Approximate values from a learned model (not simulated directly)

With ML-r²SCAN+U+rVV10, we obtain for WUK2CsCl11 in P4mm, No. 99 a spacing between the uppermost valence band and the next one of like spin of 0.049 eV.